{"formula": "Ba₂RaNi₃O₉ (barium radium nickel oxide)", "sg": "I222", "xc": "ML-r²SCAN+U", "electron band mass [m₀]": 6.0}
{"formula": "CdSnAsP", "sg": "I2₁2₁2₁", "xc": "ML-r²SCAN+rVV10", "electron band mass [m₀]": 0.052}
{"formula": "Sc₂MoN₄ (scandium molybdenum nitride)", "sg": "P2₁2₁2", "xc": "ML-r2SCAN", "electron band mass [m₀]": 1.01}
{"formula": "Rb₆GaP₃ (rubidium gallium phosphide)", "sg": "I4₁/amd", "xc": "ML-r²SCAN+rVV10", "electron band mass [m₀]": 0.28}
{"formula": "ordered LuSBr₀.₅Cl₀.₅", "sg": "Pmm2", "xc": "ML-r²SCAN+rVV10", "electron band mass [m₀]": 0.75}
{"formula": "K₃RbNaTlBr₆", "sg": "P-1", "xc": "ML-r²SCAN+rVV10", "electron band mass [m₀]": 0.87}
{"formula": "RbKPdTeO₅", "sg": "P-1", "xc": "ML-r2SCAN", "electron band mass [m₀]": 3.4}
{"formula": "Sr₃Y₃MnSiO₁₁", "sg": "C2/c", "xc": "ML-r2SCAN", "electron band mass [m₀]": 6.7}
{"formula": "Mn5O4(OH)2", "sg": "P-3m1", "xc": "ML-r²SCAN+rVV10", "electron band mass [m₀]": 0.53}
{"formula": "Sn₄H₆O", "sg": "P4₂/nmc", "xc": "ML-r2SCAN", "electron band mass [m₀]": 0.38}
{"formula": "CuAlH₅ (copper aluminum hydride)", "sg": "Immm", "xc": "ML-r2SCAN", "electron band mass [m₀]": 0.45}
{"formula": "C₁₂H₂₈Br₁₂Cs₆N₄Pb", "sg": "R-3", "xc": "ML-r²SCAN+rVV10", "electron band mass [m₀]": 1.14}
{"formula": "SrFe3O5", "sg": "I422", "xc": "ML-r²SCAN+U", "electron band mass [m₀]": 10.7}
{"formula": "(H₃O)IO₄", "sg": "P2₁/c", "xc": "ML-r²SCAN+rVV10", "electron band mass [m₀]": 1.18}
{"formula": "K3MnO4", "sg": "I-42m", "xc": "ML-r²SCAN+U", "electron band mass [m₀]": 6.8}
{"formula": "NaCd₂AlS₄ (sodium cadmium aluminum sulfide)", "sg": "I-42m", "xc": "ML-r2SCAN", "electron band mass [m₀]": 0.249}